At the ML-r2SCAN meta-GGA level, PtScCu (P6̄2m) shows an elastic constant (C13) of 116 GPa.